Estimated by a model fitted to DFT

MoB(001)/SrMg2As2(0001) interface by ML-predicted r2SCAN+rVV10 (remark: this method failed a lab check: work of separation) -> work of separation 1.37 J/m²
Fm-3m Mg2Ge(110) on F-43m AlSb(100) by ML-predicted r2SCAN+rVV10 -> work of separation 1.17 J/m²
Fm-3m BaO(100) on Pnma CaSnO3(001) by ML-predicted r2SCAN+rVV10 -> work of separation 0.7 J/m²
CoAl(110)/Mo-terminated MoB2(0001) interface by ML-predicted r2SCAN+rVV10 (remark: this method has passed no lab check, and failed one on pairs that react) -> work of separation 4.57 J/m²
NdOCl(001)/GaP(100) interface by ML-predicted r2SCAN+rVV10 -> work of separation 0.48 J/m²
Ti3Al(10-10)/Pd3S(001) interface by ML-predicted r2SCAN+rVV10 -> work of separation 4.42 J/m²
PdTe(10-11)/Mo3B2(100) interface by ML-predicted r2SCAN+rVV10 -> work of separation 2.87 J/m²
Cr(111)/Bi2Se3O10(100) interface by ML-predicted r2SCAN+rVV10 (remark: this method failed a lab check: work of separation) -> work of separation 4.25 J/m²